trigonal LaAlWO₆ [P3̄1c] / ML-DFT-r2SCAN / valence-band hole effective mass: 2.63 m_0
tetragonal Bi₂S₂Cl₇ [P4/n] / ML-r2SCAN+rVV10 / valence-band hole effective mass: 10.6 m_0
monoclinic Ca₂K₃B₅O₁₁ [C2] / ML-DFT-r2SCAN / valence-band hole effective mass: 5.9 m_0
triclinic C₆H₁₀CuN₈O₆ [P1̄] / ML-r2SCAN+rVV10 / valence-band hole effective mass: 19.0 m_0
K5RbTl2Ag6Cl14 [R32] / ML-r2SCAN+rVV10 / valence-band hole effective mass: 1.31 m_0
Cs2Sr2AsP [P4mm] / ML-r2SCAN+rVV10 / valence-band hole effective mass: 1.63 m_0
monoclinic Ni₂V₂O₇ [C2/m] / ML-r2SCAN+U / valence-band hole effective mass: 3.6 m_0
CoHf2O5 [P63/mmc] / ML-r2SCAN+U / valence-band hole effective mass: 4.7 m_0
rhombohedral Rb₆SnCl₈ [R3̄] / ML-r2SCAN+rVV10 / valence-band hole effective mass: 20.9 m_0
trigonal Ca₄Mg₅Pb₂O₁₃ [P3] / ML-DFT-r2SCAN / valence-band hole effective mass: 5.0 m_0
C15H13N3O3 [P-1] / ML-r2SCAN+rVV10 / valence-band hole effective mass: 9.0 m_0
Ba4SbAsO [I4mm] / ML-r2SCAN+rVV10 / valence-band hole effective mass: 0.37 m_0
LiScSe2 [P21/c] / ML-DFT-r2SCAN / valence-band hole effective mass: 0.55 m_0
monoclinic BeB₂O₄ [C2/m] / ML-DFT-r2SCAN / valence-band hole effective mass: 1.96 m_0
KTiHCl6 [P1] / ML-DFT-r2SCAN / valence-band hole effective mass: 6.2 m_0
tetragonal Rb₂HfI₅Cl [I4mm] / ML-r2SCAN+rVV10 / valence-band hole effective mass: 0.87 m_0
orthorhombic K₂SrCdSb₂ [Pmc2₁] / ML-r2SCAN+rVV10 / valence-band hole effective mass: 0.53 m_0
Sn5H6ClCrNO3 [Cc] / ML-r2SCAN+rVV10 / valence-band hole effective mass: 4.6 m_0
monoclinic Sc₂Be₄ZnIn₂Si₂Te₁₃ [C2/c] / ML-r2SCAN+rVV10 / valence-band hole effective mass: 0.77 m_0
SrSm2Al2O7 [I4/mmm] / ML-DFT-r2SCAN / valence-band hole effective mass: 1.61 m_0
monoclinic Sr₄ZnFe₃Si₈O₂₄ [P2] / ML-r2SCAN+U / valence-band hole effective mass: 39 m_0
Na3Ca3As2P [P-62m] / ML-r2SCAN+rVV10 / valence-band hole effective mass: 0.52 m_0
triclinic Cs₈BaTi₂O₉ [P1̄] / ML-DFT-r2SCAN / valence-band hole effective mass: 9.7 m_0
orthorhombic Tl₂VBrCl₅ [Imm2] / ML-r2SCAN+U+rVV10 / valence-band hole effective mass: 1.86 m_0
rhombohedral K₃Al₂InRu₂Cl₂₀ [R3c] / ML-r2SCAN+rVV10 / valence-band hole effective mass: 12.6 m_0
orthorhombic SrFeU₂N₅ [Immm] / ML-DFT-r2SCAN / valence-band hole effective mass: 10.4 m_0
triclinic Ir₈As₈Te₃Se₅ [P1] / ML-r2SCAN+rVV10 / valence-band hole effective mass: 0.52 m_0
trigonal CsBiO₃ [P3̄1m] / ML-DFT-r2SCAN / valence-band hole effective mass: 8.2 m_0
monoclinic K₂MnCuPb₂Cl₁₂ [P2₁/c] / ML-r2SCAN+U+rVV10 / valence-band hole effective mass: 3.13 m_0
monoclinic Tl₄Sn₇(PO₄)₆ [Cm] / ML-r2SCAN+U / valence-band hole effective mass: 3.4 m_0
YBi2NpO8 [Cmmm] / ML-DFT-r2SCAN / valence-band hole effective mass: 1.29 m_0
monoclinic Ag₂ZnPdF₆ [C2/m] / ML-DFT-r2SCAN / valence-band hole effective mass: 4.3 m_0